amorphous (HfO2)0.852(Li2O)0.093(SiO2)0.055; ML-r2SCAN with HSE06's shift (remark: a learned potential made the glass; this method failed a lab check); estimated optical band gap (Tauc) 5.60 eV
amorphous La0.81P0.19O0.676N0.676; ML-r2SCAN with HSE06's shift (remark: a learned potential made the glass; this method failed a lab check); estimated optical band gap (Tauc) 3.00 eV
amorphous (Ta2O5)0.418(La2O3)0.4(HfO2)0.182; ML-r2SCAN with HSE06's shift (remark: a learned potential made the glass; this method failed a lab check); estimated optical band gap (Tauc) 5.07 eV
amorphous (TiO2)0.54(Al2O3)0.263(La2O3)0.197; ML-r2SCAN with HSE06's shift (remark: a learned potential made the glass; this method failed a lab check); estimated optical band gap (Tauc) 4.53 eV
amorphous Sb19Si12Te47S22; ML-r2SCAN with HSE06's shift (remark: a learned potential made the glass; this method failed a lab check); estimated optical band gap (Tauc) 0.95 eV
amorphous (BaO)0.6(TiO2)0.4; ML-r2SCAN with HSE06's shift (remark: a learned potential made the glass; this method failed a lab check); estimated optical band gap (Tauc) 4.76 eV
amorphous (TeO2)0.72(Bi2O3)0.22(SiO2)0.061; ML-r2SCAN with HSE06's shift (remark: a learned potential made the glass; this method failed a lab check); estimated optical band gap (Tauc) 3.60 eV
amorphous Ga7Ge53Se8S32; ML-r2SCAN with HSE06's shift (remark: a learned potential made the glass; this method failed a lab check); estimated optical band gap (Tauc) 0.67 eV
amorphous P82Zr15Ba3 oxynitride with 45% N; ML-r2SCAN with HSE06's shift (remark: a learned potential made the glass; this method failed a lab check); estimated optical band gap (Tauc) 3.95 eV
amorphous P90Mo10 oxide; ML-r2SCAN with HSE06's shift (remark: a learned potential made the glass; this method failed a lab check); estimated optical band gap (Tauc) 4.40 eV
amorphous Te83Mg17 oxide; ML-r2SCAN with HSE06's shift (remark: a learned potential made the glass; this method failed a lab check); estimated optical band gap (Tauc) 3.65 eV
amorphous Sb33B9Se58; ML-r2SCAN with HSE06's shift (remark: a learned potential made the glass; this method failed a lab check); estimated optical band gap (Tauc) 1.42 eV
amorphous Sn9Te91; ML-r2SCAN with HSE06's shift (remark: a learned potential made the glass; this method failed a lab check); estimated optical band gap (Tauc) 0.31 eV
amorphous (ZrO2)0.54(HfO2)0.31(TiO2)0.15; ML-r2SCAN with HSE06's shift (remark: a learned potential made the glass; this method failed a lab check); estimated optical band gap (Tauc) 4.44 eV
amorphous (HfO2)0.552(TiO2)0.299(Ta2O5)0.149; ML-r2SCAN with HSE06's shift (remark: a learned potential made the glass; this method failed a lab check); estimated optical band gap (Tauc) 4.36 eV
amorphous Si68B22Al10 oxide; ML-r2SCAN with HSE06's shift (remark: a learned potential made the glass; this method failed a lab check); estimated optical band gap (Tauc) 7.70 eV
amorphous Ge28Se34S38; ML-r2SCAN with HSE06's shift (remark: a learned potential made the glass; this method failed a lab check); estimated optical band gap (Tauc) 1.97 eV
amorphous Si55B21Ge16Sr8 oxide; ML-r2SCAN with HSE06's shift (remark: a learned potential made the glass; this method failed a lab check); estimated optical band gap (Tauc) 6.11 eV
amorphous (HfO2)0.557(La2O3)0.266(SiO2)0.177; ML-r2SCAN with HSE06's shift (remark: a learned potential made the glass; this method failed a lab check); estimated optical band gap (Tauc) 5.61 eV
amorphous Cr70La30 oxide; ML-r2SCAN with HSE06's shift (remark: a learned potential made the glass; this method failed a lab check); estimated optical band gap (Tauc) 3.89 eV
amorphous La92B8 oxide; ML-r2SCAN with HSE06's shift (remark: a learned potential made the glass; this method failed a lab check); estimated optical band gap (Tauc) 4.94 eV
amorphous In17Ge47Se36; ML-r2SCAN with HSE06's shift (remark: a learned potential made the glass; this method failed a lab check); estimated optical band gap (Tauc) 0.44 eV
amorphous Ge18Si10Se40S32; ML-r2SCAN with HSE06's shift (remark: a learned potential made the glass; this method failed a lab check); estimated optical band gap (Tauc) 1.93 eV
amorphous Si0.66Ba0.24Zr0.1O0.808N0.635; ML-r2SCAN with HSE06's shift (remark: a learned potential made the glass; this method failed a lab check); estimated optical band gap (Tauc) 3.90 eV
amorphous Zr67Ti18Al15 oxide; ML-r2SCAN with HSE06's shift (remark: a learned potential made the glass; this method failed a lab check); estimated optical band gap (Tauc) 4.44 eV
amorphous (SiO2)0.46(ZnO)0.22(SnO2)0.17(WO3)0.15; ML-r2SCAN with HSE06's shift (remark: a learned potential made the glass; this method failed a lab check); estimated optical band gap (Tauc) 4.36 eV
amorphous (TiO2)0.491(Nb2O5)0.198(BaO)0.168(ZrO2)0.144; ML-r2SCAN with HSE06's shift (remark: a learned potential made the glass; this method failed a lab check); estimated optical band gap (Tauc) 4.24 eV
amorphous Ge32As40S28; ML-r2SCAN with HSE06's shift (remark: a learned potential made the glass; this method failed a lab check); estimated optical band gap (Tauc) 0.91 eV
amorphous (SiO2)0.896(Sc2O3)0.042(HfO2)0.062; ML-r2SCAN with HSE06's shift (remark: a learned potential made the glass; this method failed a lab check); estimated optical band gap (Tauc) 6.52 eV
amorphous Si0.74Ba0.26O0.696N0.696; ML-r2SCAN with HSE06's shift (remark: a learned potential made the glass; this method failed a lab check); estimated optical band gap (Tauc) 4.57 eV
amorphous Si0.92W0.08O1.151N0.62; ML-r2SCAN with HSE06's shift (remark: a learned potential made the glass; this method failed a lab check); estimated optical band gap (Tauc) 4.08 eV
amorphous (SiO2)0.713(MgO)0.223(Nb2O5)0.064; ML-r2SCAN with HSE06's shift (remark: a learned potential made the glass; this method failed a lab check); estimated optical band gap (Tauc) 4.79 eV